compound  symmetry  functional  zero point energy [meV/atom]
hexagonal Zr4GeC3  P63/mmc, No. 194  ML-DFT (r2SCAN)  60
orthorhombic SrMgMnTe3  Cmcm, No. 63  ML-r²SCAN+rVV10  22
orthorhombic CaNi2O3  Immm, No. 71  ML-r²SCAN+U  59
SrPd2  Fd-3m  ML-DFT (r2SCAN)  22
Sr2Sb2O7 weberite  -  ML-DFT (r2SCAN)  64
cubic Li3Cu6Si2O13  P213, No. 198  ML-DFT (r2SCAN)  76
orthorhombic HgAl2Sb2O7  Pbcn, No. 60  ML-DFT (r2SCAN)  71
tetragonal YSbO4  P4/nbm, No. 125  ML-DFT (r2SCAN)  69
AgAl(SeO4)2  Pmmn  ML-DFT (r2SCAN)  75
tetragonal ordered ZnTe0.5S0.5  I-42d, No. 122  ML-r²SCAN+rVV10  31
triclinic KPuO2(AsO4)  P-1, No. 2  ML-DFT (r2SCAN)  65
ZnSiO2  Ima2  ML-DFT (r2SCAN)  75
tetragonal Cr2Al9  I4/mcm, No. 140  ML-DFT (r2SCAN)  45
laurionite-type Pb(OH)Br  -  ML-DFT (r2SCAN)  93
orthorhombic Ba2ScGaO5  Ima2, No. 46  ML-DFT (r2SCAN)  54
Ca2NiV2O8  C2/c  ML-r²SCAN+U  70
triclinic Ba4Cr3NbO12  P1, No. 1  ML-r²SCAN+U  60
MoN2  P-6m2  ML-DFT (r2SCAN)  102
LiCaP  P63/mmc  ML-r²SCAN+rVV10  47
V6S  C2/c  ML-DFT (r2SCAN)  46
tetragonal InFeAg2Se4O16  P42/mmc, No. 131  ML-DFT (r2SCAN)  69
monoclinic Sr2CoF6  P21/c, No. 14  ML-r²SCAN+U  43
rhombohedral Na7Co21Rh24  R-3m, No. 166  ML-DFT (r2SCAN)  32
Cr(SeO4)Co  P-1  ML-r²SCAN+U  69